Surrogate-model predictions

Task: estimate the estimated HSE06 result for I on O's site next to Mo on La's site in rhombohedral LaAlO3 (remark: shallow levels aren't counted).
Answer: transition level below conduction band (0/-1) 0.64 eV

Task: estimate the ML-estimated HSE06 result for a nearest-neighbor pair of interstitial C and Cu at a Mg site in rock-salt MgO (remark: shallow levels aren't counted).
Answer: charge transition level (+3/+2) below the conduction band minimum 4.92 eV

Task: estimate the ML-HSE06 result for a complex of a C_N substitution and calcium replacing a gallium atom in wurtzite GaN (remark: shallow levels aren't counted).
Answer: transition level below conduction band (0/-1) 2.36 eV

Task: estimate the surrogate HSE06 result for the K_Hf-N_i pair in baddeleyite-type HfO2 (remark: shallow levels aren't counted).
Answer: ε(0/-1) measured down from the conduction band edge 3.82 eV

Task: estimate the surrogate HSE06 result for the Hf_B-Mn_B pair in h-BN in P63/mmc (remark: shallow levels aren't counted).
Answer: +1/0 transition level relative to the CBM (downward) 3.28 eV

Task: estimate the estimated HSE06 result for the nearest-neighbour pair of one As atom in place of a host N atom and Na on the Al sublattice in wurtzite AlN (remark: shallow levels aren't counted).
Answer: transition level below conduction band (+2/+1) 3.93 eV

Q: What does ML-HSE06 give for Al on Ti's site next to interstitial F in rutile TiO2 (remark: shallow levels aren't counted)?
A: The charge transition level (0/-2) below the conduction band minimum is 2.52 eV.

Q: What does estimated HSE06 give for the La_C-N_i complex in 4H-SiC (remark: shallow levels aren't counted)?
A: The energy of the +3/+2 transition below the conduction band bottom is 2.88 eV.